Machine-learning estimates, not calculations

Os(101̄0)/Ti₂O(011̄1) interface by ML-r2SCAN+rVV10 => work of separation 5.08 J/m²